compound, space group, case, theory, remark, result
Na4Nb2InCu2Ag3S12, "I-42m, tetragonal", "Cl-on-S substitution, growth conditions giving the lowest defect formation energy", ML-r²SCAN with HSE06 band edges, further charges may be stable, formation energy ΔE_f with the Fermi level at the center of the bandgap 1.1 eV
W2C(101)/V2AlC(0001) interface, -, -, ML-r²SCAN+rVV10, this method failed a lab check, ideal work of separation 5.4 J m⁻²
RbYbP4O12, "P21/c, monoclinic", -, ML-r²SCAN+U, -, estimated band gap 1.9 eV
Sr4SnIr2TaO12, "R-3, rhombohedral", "neutral O vacancy, O-rich regime", ML-DFT-r2SCAN, -, defect formation energy 3.9 eV
Mg8V2In12Sb2Pt37, Pmmn, -, ML-DFT-r2SCAN, -, formation energy -0.6 eV atom⁻¹
CaCdBi2O5, "Pnma, orthorhombic", (100) surface, ML-DFT-r2SCAN, -, VBM depth below vacuum 5.3 eV
Sr3Al2O6, "Cm, monoclinic", -, ML-DFT-HSE06, -, high-frequency dielectric constant 3.0
In0.875Ga0.125As/Al0.0625Ga0.9375As0.4375Sb0.5625 on a (001) InAs0.3125P0.6875 substrate, -, -, ML-HSE06+SOC, this method failed a lab check, electron barrier from In0.875Ga0.125As into Al0.0625Ga0.9375As0.4375Sb0.5625 0.7 eV
Ba2AuBi, "I-4m2, tetragonal", -, ML-r²SCAN+rVV10, -, estimated band gap 0.7 eV
"crystalline MoRu/a-ZrO2, with 4.5 interfacial O atoms per nm²", -, -, ML-DFT-r2SCAN, a learned potential made the glass, unrelaxed W_sep 2.9 J m⁻²
amorphous Si55Zr45 oxide, -, -, ML-r²SCAN+rVV10, a learned potential made the glass, E-modulus 83 GPa
RbAu3S2, "P-3m1, trigonal", -, ML-r²SCAN+rVV10, -, electron band mass 0.4 m0